Learned estimates of DFT results for real and hypothetical materials (not first-principles results):

With ML-r2SCAN+rVV10 with HSE06 band edges, we obtain for Os(0001) on AlF3(11−20) an electron barrier of 2.42 eV.
With ML-r2SCAN+rVV10 with HSE06 band edges, we obtain for Ag(001) on NaTaO3(001) (orthorhombic perovskite structure) an electron barrier of 0.21 eV.
With ML-r2SCAN+rVV10 with HSE06 band edges, we obtain for Cu3Au(111) on zinc blende-structured SiC(110) an electron barrier of 0.64 eV.
With ML-r2SCAN+rVV10 with HSE06 band edges, we obtain for Ni(001) on CaTiO3(100) an electron barrier of 0.25 eV.
With ML-r2SCAN+rVV10 with HSE06 band edges, we obtain for Cr(110) on KCl(110) an electron barrier of 1.65 eV.
Calculations on Zn(0001) on ScPO4(100) with ML-r2SCAN+rVV10 with HSE06 band edges yield an electron barrier of 1.70 eV.
Calculations on Ta(110) on layered boron nitride-structured BN(0001) with ML-r2SCAN+rVV10 with HSE06 band edges yield an electron barrier of 3.27 eV.
Calculations on W(110) on BaF2(110) with ML-r2SCAN+rVV10 with HSE06 band edges yield an electron barrier of 2.89 eV.